| formula | space group | functional | result |
|---|---|---|---|
| ThNiGe3 | I4mm | ML-DFT (r2SCAN) | Im ε_inter at ħω = 2 eV 27.9 |
| MnFeRhO6 | P-31c, no. 163 | ML-r2SCAN+U | normalized volume derivative of the magnetic moment, (V/M)(dM/dV) 0.50 |